Estimated by a model fitted to DFT

compound	symmetry	case	method	remark	result
ZB InP	-	substitutional As on the In sublattice paired with O at a P site	estimated HSE06	shallow levels aren't counted	transition level for +1/0 relative to the VBM 1.19 eV
HfO2	P21/c	Ba substituting Hf and migrating via a Hf vacancy in the -6 charge state, monoclinic	estimated r2SCAN	-	long-range migration barrier 3.21 eV